Note: every value here is a machine-learned estimate of the named method's result; none was calculated or measured. Some random noise has been added.

Note that the ML-predicted HSE06 binding energy (cost of moving the two defects far apart, all species neutral) for substitutional Sc on the Mo site as a nearest neighbour of an extra Zr atom between lattice sites in bulk 2H-MoS2 is 2.1 eV.
Going by ML-predicted HSE06, the pair binding energy (neutral charge states, negative if unbound) for monolayer MoS2 containing As substituting for S and an extra B atom on the monolayer as nearest neighbours should be 2.60 eV.
Estimated pair dissociation energy (energy needed to split the neutral pair into isolated neutral defects) for one Zn atom in an interstitial position and Mo at an interstitial site in adjacent positions in the wurtzite ZnO lattice (ML-predicted HSE06): 0.8 eV.
For a single In atom replacing Si immediately neighbouring H at an interstitial site in 4H-SiC, ML-predicted HSE06 gives the pairing energy (isolated neutral defects minus neutral pair, positive if bound) as 3.1 eV.
The value we adopt for the ML-predicted HSE06 defect-defect binding energy of a pair of adjacent defects in monolayer MoTe2 comprising an adsorbed O atom and one O atom in place of a host Mo atom (remark: all defects neutral) is 0.1 eV.
Next is θ-Al2O3 containing Sb at a site normally held by O and interstitial S as nearest neighbours, where ML-predicted HSE06 puts the pair binding energy (neutral charge states, negative if unbound) at 0.7 eV.
For substitutional P on the Ca site and an extra Au atom between lattice sites side by side in fluorite CaF2, the pair dissociation energy (energy needed to split the neutral pair into isolated neutral defects) at the ML-predicted HSE06 level of theory is about 4.61 eV.
Using ML-predicted HSE06, we find that the binding energy (energy released when two neutral defects form a neutral pair) for bulk hexagonal BN with the Ni_i defect sitting right next to the F_i defect is 3.8 eV.
Estimated defect binding energy (pair and separate parts all uncharged, positive means bound) for Al2O3 (C2/m) containing Be at a site normally held by Al and a single Br atom replacing O as nearest neighbours (ML-predicted HSE06): about 6.4 eV.
The ML-predicted HSE06 result for the defect binding energy (pair and separate parts all uncharged, positive means bound) of interstitial Au next to substitutional Ba on the La site in hexagonal La2O3 is 1.17 eV.
For a system consisting of substitutional Zn on the Ti site paired with the Zr_Sr substitutional defect at nearest-neighbour distance in SrTiO3, the ML-predicted HSE06 pair stabilization energy (energy saved by combining two neutral defects into a neutral complex) is about 4.2 eV.
As for the first-neighbour pair formed by one H atom in place of a host Se atom and a single As atom replacing Se in zinc-blende ZnSe, the binding energy (neutral pair relative to its separate neutral parts, positive if bound) with ML-predicted HSE06 comes out at 0.91 eV.
